ML-r2SCAN with HSE06 band edges gives a magnesium atom occupying a gallium lattice site in Rh2O3(II)-type Ga2O3 (remark: further charges may be stable) a (0/-) CTL above the VBM of 1.2 eV.